In3W on amorphous ZrO2 was studied in ML-r²SCAN (remark: a learned potential made the glass), where its work of separation W_sep without relaxation equals 0.53 J m⁻².